These calculated values have been blurred a little, so none is exact.

For substitutional Ge on the Ga or In site at the In₀.₅Ga₀.₅As/InP(001) heterointerface (2D concentration of 1.43×10¹⁴ atoms per cm²), the segregation energy (from the interior of In0.5Ga0.5As) expected from approximate DFT (r2SCAN) is about 0.01 eV.
With exchange and correlation described by approximate hybrid DFT (HSE06), the migration barrier (in all three dimensions) for Si migration by the interstitial mechanism in Y3Al5O12 (Ia-3d, garnet, charge +4) is 1.66 eV.
The approximate DFT (r2SCAN) functional places the segregation energy at the deepest site for Cr in Ti at 450 K at -0.48 eV.
For the electron barrier from the lower sheet into the upper of PbO on MoSeS, approximate r2SCAN+rVV10 with HSE06 band edges yields 2.12 eV.
With approximate r2SCAN+rVV10, the work of separation for anti-anatase-type dimolybdenum nitride (101) covered by indium(101) is about 1.33 J/m².
